## HfPt4Zn3 [P4/mmm]
ML-r²SCAN results
Young's modulus: 193 GPa